crystal  symmetry  case  method  remark  result
Zr2GaCN (0 0 1)  Pmma  -  ML-r²SCAN  -  r²SCAN ΔE_ads(H) -0.20 eV
Mn4Bi12Sb4Te7S21  Cc  -  ML-r²SCAN  without LO-TO splitting  ω_max(Γ) 303 cm⁻¹
La3AuGeSe7  P6_3  -  ML-r2SCAN+rVV10  -  κL (avg., isotopically pure, 300 K, r2SCAN-BTE) 1.60 W/m·K
Al2GeCl8  Pm-3m  -  ML-r2SCAN+rVV10  -  compression modulus 16.5 GPa
SrAu5Sn  Pnma  -  ML-r²SCAN  -  compression modulus 90 GPa
Rh(111) on NbN(001) (rock salt structure)  -  -  ML-r2SCAN+rVV10  this method failed a lab check  W_sep 3.51 J/m2
Cs2AgGdCl6  Fm-3m  -  ML-r2SCAN+rVV10  -  average electron effective mass 10.5 m0
Ca3Al2P4  C2/c  Ni_Al defect, growth conditions most conducive to defect formation  ML-r2SCAN with HSE06 band edges  further charges may be stable  defect formation energy at mid-gap 1.20 eV